Values estimated by a neural network for real and hypothetical materials (not simulated directly):

## ilmenite-type ZnTiO3 (0001)/Pt (111) interface
ML-r2SCAN+rVV10 results
remark: this method failed a lab check
work of adhesion (at most twice the metal's surface energy): 1.14 J/m²

## Fm-3m NdSe(100) on Fm-3m ScAs(100)
ML-r2SCAN+rVV10 results
contact potential: -1.75 eV

## rhombohedral BaCaNF (R3m, #160)
ML-DFT (r2SCAN) results
elastic constant (C33): 80 GPa

## monoclinic Rb2Sn6O13 (C2/m, #12)
ML-DFT (r2SCAN) results
total infrared intensity: 13097 km/mol

## tetragonal Zr2TaN3 (I4/mmm, #139)
ML-DFT (r2SCAN) results
permittivity at 633 nm (ε1): -19.6

## monoclinic Y2Ir2Zr (C2/c, #15)
ML-DFT (r2SCAN) results
mean sound speed: 1.99 km/s

## Fr2HfSe2S (P-1)
ML-r2SCAN+rVV10 results
estimated least direct gap with spin-orbit coupling: 2.29 eV

## monoclinic Hf3Pt7N4 (C2/m, #12)
ML-DFT (r2SCAN) results
sunlight absorbed by an opaque piece: 49.8 %

## monoclinic InZnTe (C2/m, #12)
ML-r2SCAN+rVV10 results
cohesive energy with spin-orbit coupling: 2.32 eV/atom

## triclinic RbCo(TeO4)2 (P-1, #2)
ML-r2SCAN+U results
distance to the next conduction band of its spin: 0.25 eV

## orthorhombic LiLaCe2N4 (Cmcm, #63)
ML-r2SCAN shifted to the HSE06 gap results
birefringence at 589 nm: 0.28

## monoclinic Y4Th3ZrSc4O20 (P21/m, #11)
ML-DFT (r2SCAN) results
distance to the next conduction band: 0.14 eV